Every entry in this file is a machine-learned estimate of what the listed functional would return, not a calculated or measured result. Some random noise has been added.

ML-HSE06 puts the interstitial-to-cluster binding energy for a single Ti interstitial added to a cluster of three Te substituted next to a vacancy in silicon (remark: all defects neutral) at about 0.9 eV.
ML-HSE06 predicts the total binding energy (fully separated minus clustered, neutral charge states throughout) for a vacancy decorated with one B and three Te on adjacent substitutional sites in Si (Fd-3m) to be 9.4 eV.
The entry for a defect pair in Si (Fd-3m) with one Cu atom in an interstitial position next to P on the Si sublattice records the ML-HSE06 defect-pair binding energy (all species neutral, positive for attraction) as 0.5 eV.
For the Ni_i defect held at a vacancy whose nearest neighbours include three P in Ge (remark: all defects neutral), we find the ML-HSE06 interstitial trapping energy to be 3.2 eV.
Here the pair dissociation energy (energy needed to split the neutral pair into isolated neutral defects) for a defect pair in germanium with substitutional Ca on the Ge site next to a single Re atom replacing Ge is given by ML-HSE06 as 1.61 eV.
[ML-HSE06] The binding energy (separated minus paired, all defects neutral) for a vacant Ge site next to Ti on a host lattice site in germanium is 2.0 eV.
The ML-HSE06 result for the pair binding strength (energy by which the neutral pair lies below its separate neutral constituents) of an extra Mn atom between lattice sites next to an interstitial Ta atom in SiGe (F-43m) is about 1.0 eV.
System: one Co atom in an interstitial position held at a cluster of three N substituted next to a vacancy in Ge (Fd-3m); functional: ML-HSE06; attachment energy (one extra neutral interstitial joining a neutral cluster, positive if bound): 1.6 eV.
The table lists the ML-HSE06 binding energy (separated minus paired, all defects neutral) for a defect pair in germanium with the N-on-Ge substitution next to an extra Cl atom between lattice sites as about 2.1 eV.
Checked the ML-HSE06 binding energy (separated minus paired, all defects neutral) for a pair of adjacent defects in SiGe (F-43m) comprising an interstitial Sc atom and one Ag atom in an interstitial position and got 1.2 eV.
Note on the nearest-neighbour configuration of the B interstitial and an interstitial Cl atom in germanium: neutral-pair binding energy with ML-HSE06 is 1.0 eV.
Density functional theory with ML-HSE06 puts the interstitial trapping energy (energy before capture minus energy after, neutral charge states throughout) for the Mn interstitial trapped by a vacancy decorated with four Ge on adjacent substitutional sites in Si at 3.0 eV.
Here the vacancy-dopant cluster binding energy (amount by which the neutral cluster lies below all its isolated neutral parts) for the C3SnV cluster in silicon is given by ML-HSE06 as about 1.9 eV.
The value we adopt for the ML-HSE06 binding energy (neutral pair relative to its separate neutral parts, positive if bound) of one S atom in an interstitial position and an extra Na atom between lattice sites in adjacent positions in the SiGe, ordered as zinc blende (the real alloy is random) lattice is 1.3 eV.
For the defect in Si made by adding an extra Zr atom between lattice sites to the AsV cluster (remark: all defects neutral), the binding energy of the added interstitial expected from ML-HSE06 is 3.2 eV.
In the case of the nearest-neighbour configuration of the Ni interstitial and a single Zn atom replacing Ge in Ge (remark: all defects neutral), the pair binding energy from ML-HSE06 is 1.1 eV.
Property: interstitial binding energy (relative to the existing neutral cluster and a distant neutral interstitial, positive if bound); system: an extra Mo atom between lattice sites added to a single Mg4V defect in Si; ML-HSE06 value: 2.4 eV.
With ML-HSE06, the interstitial binding energy (relative to the existing neutral cluster and a distant neutral interstitial, positive if bound) for the defect in Ge made by adding Co at an interstitial site to a complex of one vacancy and two Be on adjoining lattice sites is 2.4 eV.
